However they are worded, all statements below give machine-learned estimates of the named method's results, not calculations or measurements. Some random noise has been added.

According to ML-estimated HSE06, the pairwise binding energy for a complex of H at a site normally held by S and one Nb atom in an interstitial position at nearest-neighbour separation in zinc-blende ZnS (remark: all defects neutral) equals 3.1 eV.
For a single Zn adatom and a vacant Mo site in adjacent positions in the monolayer MoTe2 lattice, ML-estimated HSE06 gives the pair binding energy (neutral charge states, negative if unbound) as 2.6 eV.
The ML-estimated HSE06 result for the pair binding strength (energy by which the neutral pair lies below its separate neutral constituents) of InGaAs2 containing an extra Cr atom between lattice sites and Se substituting for As as nearest neighbours is -0.2 eV.
For an extra W atom between lattice sites and one Na atom in an interstitial position in adjacent positions in the HfSiO4 lattice, the binding energy (cost of moving the two defects far apart, all species neutral) expected from ML-estimated HSE06 is 0.54 eV.
Entry for a vacancy left by a missing O atom immediately neighbouring Ca substituting for Cu in cuprite Cu2O: ML-estimated HSE06 binding energy (separated minus paired, all defects neutral) = about 0.5 eV.
The ML-estimated HSE06 neutral-pair binding energy for the Sc-on-Mo substitution adjacent to a single Mo interstitial in bulk 2H-MoS2 is 1.5 eV.
For the binding energy of As occupying one O site and Cr at an interstitial site on neighbouring sites in bixbyite Sc2O3 (remark: all defects neutral), ML-estimated HSE06 yields about 3.6 eV.
ML-estimated HSE06 predicts the binding energy (separated minus paired, all defects neutral) for a single N vacancy as a nearest neighbour of Br at a site normally held by N in cubic BN to be about 3.26 eV.
Using ML-estimated HSE06, we find that the pair dissociation energy (energy needed to split the neutral pair into isolated neutral defects) for a defect pair in fluorite CaF2 with one N atom in an interstitial position next to interstitial C is about 6.08 eV.
Note on bulk hexagonal BN containing Ca substituting for B and one Sb atom in place of a host N atom as nearest neighbours: neutral binding energy (referenced to the two isolated neutral defects, positive if pairing is favoured) with ML-estimated HSE06 is 3.44 eV.
ML-estimated HSE06 | a defect pair in monolayer MoS2 with the Mo vacancy next to Sn at a site normally held by Mo (remark: all defects neutral) | pair binding energy | about 1.5 eV
In ML-estimated HSE06, the neutral-pair binding energy associated with interstitial Ag next to Sc at an interstitial site in Sc2O3 (Ia-3) is -0.6 eV.
